Machine-learning estimates, not calculations

Formula, Theory, Remark, Work of separation [J/m²]
PbS(100) grown on AgScO₂(0001), ML-predicted r2SCAN+rVV10, -, 1.4
LaMg(110) grown on AlB₂(10-12), ML-predicted r2SCAN+rVV10, -, 3
YAlO₃(001) grown on ZnTe(110), ML-predicted r2SCAN+rVV10, -, 0.8
MnPt(110) grown on cubic PbTiO₃(110), ML-predicted r2SCAN+rVV10, this method failed a lab check: work of separation, 1.7
interface between Pb(001) and RuO₂(100), ML-predicted r2SCAN+rVV10, "this method has passed no lab check, and failed one on pairs that react", 1.2
hexagonal C(0001) grown on Cu₃AsS₄(010), ML-predicted r2SCAN+rVV10, this method failed a lab check: work of separation, 0.3
SrSnO₃(010) grown on Cu₃TaSe₄(100), ML-predicted r2SCAN+rVV10, -, 1
TbZn(100) grown on Ba₃SnO(110), ML-predicted r2SCAN+rVV10, -, 1.2
Pd₃Sn(110) grown on Pd₄S(100), ML-predicted r2SCAN+rVV10, -, 3.1
SrSnO₃(010) grown on BaTe₃(001), ML-predicted r2SCAN+rVV10, -, 0.4
RuAl(110) on SiC(110) (zinc blende structure), ML-predicted r2SCAN+rVV10, this method failed its lab check, 3.7
ZrTe(10-11) grown on K₂SO₄(100), ML-predicted r2SCAN+rVV10, this method failed a lab check: work of separation, 0.8